These calculated values have been blurred a little, so none is exact

approximate HSE06 gives substitutional N on the O sublattice in Hf0.5Zr0.5O2 in hafnia's polar orthorhombic form, with Hf and Zr in alternate (001) planes (remark: the host may rearrange around N_O(+5); N_O(+5) may not be converged) a thermodynamic +5/+3 level above the valence band of 1.33 eV.

approximate HSE06 gives a nearest-neighbor pair of scandium replacing a gallium atom and iron in place of one gallium atom in wurtzite GaN (space group P63mc) a binding energy of the complex formed via Fe_Ga(-1) + Sc_Ga(0) → Fe_Ga–Sc_Ga(-1) of -0.43 eV.

approximate HSE06 gives Ti at a site normally held by Si next to C substituting for Si in 4H-SiC a pair binding energy for a Fermi level at the valence band's top of 0.08 eV.

approximate HSE06 gives Zr on La's site next to a vacancy of O in hexagonal La2O3 (space group P-3m1) (remark: a level of Zr_La(0) may be missing) a charge-neutral pair binding energy of 0.26 eV.

approximate HSE06 predicts that Mg on Hf's site next to a vacancy of O in monoclinic HfO2 has a transition level for 0/-1 relative to the VBM of 4.25 eV.

approximate HSE06 predicts that the 1NN complex of the Sb-on-Sn substitution with one Al atom in place of a host Sn atom in rutile SnO2 (space group P42/mnm) has a binding energy (positive if they attract) (Al_Sn(0) + Sb_Sn(+1) → Al_Sn–Sb_Sn(+1)) of -0.07 eV.

approximate r2SCAN gives Ru_int, q = +1 in YF3 (space group Pnma) (orthorhombic, unpaired electrons: 1) a migration barrier (along [0 1 0]) of 1.38 eV.

approximate HSE06 predicts that B on Si's site next to Pt on Si's site in diamond cubic Si (space group Fd-3m) has a neutral binding energy of 1.04 eV.

approximate r2SCAN predicts that diffusing Sn interstitials in charge state 0 in Al2O3 (space group C2/m) (θ-phase) has a long-range migration barrier (along [0 1 0]) of 0.01 eV.

approximate r2SCAN predicts that Au-site Ga with an adjacent Au vacancy in fcc Au has a diffusion barrier (in all three dimensions) of 0.69 eV.

approximate HSE06 predicts that P replacing a Ge atom next to a vacant O site in α-quartz GeO2 (remark: P_Ge–v_O(0) is lower with its parts further apart) has a +1/0 level relative to the VBM of 4.54 eV.

approximate HSE06 predicts that the O_N-Si_N complex in beta-Si3N4 (space group P63/m) has a ε(+2/0) − E_V of 2.61 eV.

approximate HSE06 gives the O monovacancy in the first coordination shell of the O vacancy in monoclinic ZrO2 a ε(+2/+1) above the valence band maximum of 3.94 eV.

approximate HSE06 predicts that a complex of a C_B substitution and a Mg atom occupying a B site in bulk hexagonal BN has a binding energy with the Fermi level at the valence band's top of -0.04 eV.

approximate HSE06 predicts that the F_O-V_Si pair in alpha-quartz SiO2 has a -1/-2 level, VBM-referenced of 4.63 eV.

approximate HSE06 predicts that a Zr_Y substitution beside silicon replacing an yttrium atom in cubic Y2O3 has an energy lowering upon pairing, Si_Y(-1) + Zr_Y(0) → Si_Y–Zr_Y(-1) of 0.44 eV.

approximate HSE06 gives interstitial H beside a Ge_Al substitution in w-AlN a +2/0 level, VBM-referenced of 2.47 eV.

approximate HSE06 gives a nearest-neighbor pair of interstitial H and Al on the Si site in hafnon, HfSiO4 a binding energy associated with Al_Si(-1) + H_i(-1) → Al_Si–H_i(-2) of -0.18 eV.

approximate HSE06 gives S on the O sublattice adjacent to substitutional Si on the Ga site in monoclinic Ga2O3 a binding energy of the +3 complex of -0.78 eV.

approximate HSE06 gives the V_Cu-V_O pair in cuprite Cu2O a thermodynamic 0/-1 level above the valence band of 0.19 eV.

approximate r2SCAN predicts that the Co interstitial in charge state +1 in wurtzite BeO (unpaired electrons: 2) has a rate-limiting migration barrier (within the (0 0 1) plane) of 0.67 eV.

approximate r2SCAN predicts that He_int in Ir (space group Fm-3m) (fcc) has a kinetic barrier to long-range diffusion (in all three dimensions) of 0.01 eV.

approximate r2SCAN gives interstitial Co carrying total charge +3 in SrTiO3 (space group I4/mcm) (tetragonal, unpaired electrons: 2) (remark: If the spin changes on the way, to 4 unpaired electrons, the barrier in HSE06 could be as low as 1.76 eV) a hopping barrier for long-range diffusion (in all three dimensions) of 1.38 eV.

approximate HSE06 predicts that the V_Mo-V_Mo pair in bulk 2H-MoS2 (remark: v_Mo–v_Mo can rearrange into a lower defect) has a binding energy, neutral complex from neutral partners of 2.81 eV.

approximate HSE06 predicts that the nearest-neighbour configuration of a vacant O site and Na at a site normally held by Zn in B4 ZnO (remark: a level of Na_Zn may be missing) has a complex binding energy, Na_Zn(-1) + v_O(0) → Na_Zn–v_O(-1) of 0.23 eV.

approximate HSE06 gives a complex of substitutional tin on the gallium sublattice and zinc substituting for gallium in InGaZnO4 (space group P2/m) (an ordered alloy) a binding energy (attraction positive) for Sn_Ga(+1) + Zn_Ga(0) → Sn_Ga–Zn_Ga(+1) of 0.3 eV.

approximate r2SCAN predicts that Ru(i) carrying total charge 0 in InP (space group F-43m) (zinc-blende, unpaired electrons: 2) has an activation energy for migration (in all three dimensions) of 0.45 eV.

approximate HSE06 gives a complex of one Sr atom in place of a host La atom and substitutional Sr on the La site at nearest-neighbour separation in rhombohedral LaAlO3 (remark: the host may rearrange around Sr_La–Sr_La(+1)) an energy gain upon Sr_La(0) + Sr_La(+1) → Sr_La–Sr_La(+1) of 0.09 eV.

approximate HSE06 predicts that a hydrogen atom at an interstitial site paired with an O_i interstitial in bixbyite In2O3 (space group Ia-3) has a position of the +1/-1 level above the VBM of 1.91 eV.

approximate r2SCAN gives interstitial Ni diffusion in ZnSe (space group F-43m) (zinc-blende, charge +1, unpaired electrons: 1) (remark: The search reached its limit of time before it had tried every likely hop, so a lower path is likelier than usual) a migration energy (in all three dimensions) of 0.18 eV.

approximate HSE06 gives Si on the Ga site paired with the Ga vacancy in zinc-blende GaAs (remark: v_Ga can rearrange into a lower defect) a binding energy (positive if they attract) (Si_Ga(+1) + v_Ga(-3) → Si_Ga–v_Ga(-2)) of 0.74 eV.

approximate HSE06 gives Nb substituting for W and the P-on-Se substitution on neighbouring sites in 2H-WSe2 a charge-conserving binding energy for Nb_W(-1) + P_Se(0) → Nb_W–P_Se(-1) of -0.06 eV.